# Machine-learning estimates for materials that may not exist (not calculations)

ML-r2SCAN+rVV10 gives 1L-HfSe2 on a VTe2 electrode an unrelaxed separation energy per unit area of 0.27 J/m^2. ML-DFT (r2SCAN) predicts that a pair of Nb_Si and Si_Nb antisite defects in tetragonal Nb4Si3 (I4/mcm, no. 140) (charge: 0) has a formation energy of a pair of neighbouring anti-site defects of 3.95 eV.